Formula, Symmetry, Method, Lowest plasmon [eV]
tetragonal Y2Si3BiAu3O, No. 115, ML-DFT-r2SCAN, 14.5
Ni2HfAl, P63/mmc, ML-DFT-r2SCAN, 15.9
orthorhombic Sc2PdCuZn4, No. 38, ML-DFT-r2SCAN, 13.0
monoclinic Mg3In2Sn4, No. 12, ML-DFT-r2SCAN, 12.4
rhombohedral Sr2Zn5Ni3Au9O, No. 166, ML-DFT-r2SCAN, 10.5
tetragonal CaRhGa6, No. 123, ML-DFT-r2SCAN, 14.1
orthorhombic TiAg3, No. 38, ML-DFT-r2SCAN, 9.2
tetragonal Ta5Ga2Y, No. 140, ML-DFT-r2SCAN, 18.2
cubic MgRhPdAl, No. 216, ML-DFT-r2SCAN, 17.3
ZrNi2Ge2, I4/mmm, ML-DFT-r2SCAN, 17.8
hexagonal SrPd2Zn3, No. 191, ML-DFT-r2SCAN, 9.6
CeMo2Zn2N, P4/mmm, ML-DFT-r2SCAN, 14.7
monoclinic Ru2Bi, No. 12, ML-DFT-r2SCAN, 17.1
tetragonal Hf9Mg3Ti16Al4, No. 123, ML-DFT-r2SCAN, 16.7
Sc3Mg3Cu2Ag, P-62m, ML-DFT-r2SCAN, 11.8
monoclinic Ho3Sc2Ti2Ga3Pt7, No. 9, ML-DFT-r2SCAN, 13.9
rhombohedral Gd2Mg7, No. 166, ML-DFT-r2SCAN, 11.1
tetragonal La21Tl3In15Pd28, No. 136, ML-DFT-r2SCAN, 11.3
cubic HRhSb, No. 198, ML-r2SCAN+rVV10, 17.5
Mg7Cu4Au10, Pm-3m, ML-DFT-r2SCAN, 10.1
orthorhombic ScRhSi3, No. 49, ML-DFT-r2SCAN, 18.6
tetragonal BaIrZn2Sn, No. 107, ML-DFT-r2SCAN, 11.7
monoclinic Ni3Pt2B2, No. 15, ML-DFT-r2SCAN, 22.0
cubic Ti8CoPd3, No. 225, ML-DFT-r2SCAN, 12.1